Estimates from a network trained on simulations for possibly hypothetical materials (not calculations):

With ML-HSE06 with spin–orbit coupling, we obtain for the GaAs0.5Sb0.5/Al0.625Ga0.375As interface, pseudomorphic on GaAs(001) (remark: this method failed a lab check) an electron barrier from the first layer into the second of 0.09 eV.
Calculations on the AuIn2(111)/PtSe2 monolayer contact with ML-r2SCAN+rVV10 yield a unrelaxed work of separation of 0.58 J/m².